Surrogate-model predictions for known or invented materials

We ran ML-r²SCAN on the cubic FeCo₃(1 1 0) surface [Fm3̄m] and found that its work function is 4.90 eV.
When the hexagonal HfCu₂(0001) surface [P6₃/mmc] is calculated with ML-PBEsol, the work function is 4.10 eV.
We ran ML-r²SCAN on the cubic Hf₆BeSn(3 2 1) surface [Pm3̄] and found that its work function is 3.68 eV.
We ran ML-r²SCAN on the cubic KHg(2 1 0) surface [Pm3̄m] and found that its work function is 2.25 eV.
When the cubic Ru₇Ge(1 1 0) surface [Fm3̄m] is calculated with ML-r²SCAN, the work function is 4.54 eV.
When the monoclinic Zr₂Ti₁₅Se₉(1 0 1̄) surface [P2] is calculated with ML-PBEsol, the work function is 3.67 eV.
When the (001) surface of Mg6PtAu5 [Immm] is calculated with ML-r²SCAN, the work function is 4.08 eV.
When the orthorhombic Zr₃AlO(1 3 2) surface [Cmcm] is calculated with ML-LDA, the work function is 3.77 eV.